Estimated by a model fitted to DFT

{"formula": "P-3m1 Ta2C(0001) on P63/mmc Ti2AlN(0001)", "xc": "estimated r2SCAN+rVV10", "work of interfacial separation [J/m2]": 6.14}
{"formula": "V3B2(100) grown on CaCrO4(101)", "xc": "estimated r2SCAN+rVV10", "remark": "this method failed a lab check: work of separation", "work of interfacial separation [J/m2]": 3.16}
{"formula": "Ru2Si(010) grown on Ti(0001)", "xc": "estimated r2SCAN+rVV10", "work of interfacial separation [J/m2]": 5.38}
{"formula": "Ga(001) grown on CuAl2(101)", "xc": "estimated r2SCAN+rVV10", "work of interfacial separation [J/m2]": 1.66}
{"formula": "Pm-3m TiRu(110) on Pnnm RuSb2(110)", "xc": "estimated r2SCAN+rVV10", "remark": "this method failed a lab check: work of separation", "work of interfacial separation [J/m2]": 2.87}
{"formula": "Pmmn Cu3Al(001) on P63/mmc Sm(0001)", "xc": "estimated r2SCAN+rVV10", "work of interfacial separation [J/m2]": 2.78}
{"formula": "F-43m GaN(110) on P-3m1 MgCl2(0001)", "xc": "estimated r2SCAN+rVV10", "work of interfacial separation [J/m2]": 0.27}
{"formula": "HoTl(100) grown on BAs(110)", "xc": "estimated r2SCAN+rVV10", "remark": "this method failed a lab check: work of separation", "work of interfacial separation [J/m2]": 2.59}
{"formula": "Fm-3m Ir(100) on I4/mmm ZrAl3(001)", "xc": "estimated r2SCAN+rVV10", "work of interfacial separation [J/m2]": 5.78}
{"formula": "NbIr(101) grown on ScPdSb(110)", "xc": "estimated r2SCAN+rVV10", "remark": "this method failed a lab check: work of separation", "work of interfacial separation [J/m2]": 2.86}
{"formula": "Im-3m Nb(110) on P21/c MoO2(100)", "xc": "estimated r2SCAN+rVV10", "work of interfacial separation [J/m2]": 3.16}
{"formula": "P6/mmm YGa2(10-11) on P6/mmm LaZn5(10-10)", "xc": "estimated r2SCAN+rVV10", "work of interfacial separation [J/m2]": 2.33}
{"formula": "Nb3Au(111) grown on NbIr(101)", "xc": "estimated r2SCAN+rVV10", "work of interfacial separation [J/m2]": 4.26}
{"formula": "Cmcm TiSi2(010) on P212121 ZnO2H2(001)", "xc": "estimated r2SCAN+rVV10", "remark": "this method failed a lab check: work of separation", "work of interfacial separation [J/m2]": 1.91}
{"formula": "Cu2SiSe3(010) grown on CaCO3(10-14)", "xc": "estimated r2SCAN+rVV10", "work of interfacial separation [J/m2]": 0.49}
{"formula": "Ba3SnO(110) grown on NdRhO3(100)", "xc": "estimated r2SCAN+rVV10", "remark": "this method failed a lab check: work of separation", "work of interfacial separation [J/m2]": 1.99}
{"formula": "NiB(111) grown on PtSe2(0001)", "xc": "estimated r2SCAN+rVV10", "work of interfacial separation [J/m2]": 0.73}
{"formula": "film of Pb(111) on MoN(10−10)", "xc": "estimated r2SCAN+rVV10", "remark": "this method has passed no lab check, and failed one on pairs that react", "work of separation (WoS) [J/m2]": 0.98}
{"formula": "Zr5Si3(0001) grown on PtSb(10-11)", "xc": "estimated r2SCAN+rVV10", "work of interfacial separation [J/m2]": 3.69}
{"formula": "CuMnAs(001) grown on Ir3Si4(100)", "xc": "estimated r2SCAN+rVV10", "work of interfacial separation [J/m2]": 3.39}
{"formula": "Pa(101) grown on Pt2B(10-10)", "xc": "estimated r2SCAN+rVV10", "work of interfacial separation [J/m2]": 4.83}
{"formula": "P63/mmc Ta3AlC2(0001) on Fd-3m YIr2(111)", "xc": "estimated r2SCAN+rVV10", "work of interfacial separation [J/m2]": 4.55}
{"formula": "MgGeP2(110) grown on Bi2O2Se(101)", "xc": "estimated r2SCAN+rVV10", "work of interfacial separation [J/m2]": 0.6}
{"formula": "Pd7Se2(100) grown on Cu3Au(110)", "xc": "estimated r2SCAN+rVV10", "work of interfacial separation [J/m2]": 2.74}